{"compound": "ZrNi2As2", "space_group": "Pnma", "method": "ML-DFT (r2SCAN)", "bulk modulus [GPa]": 150}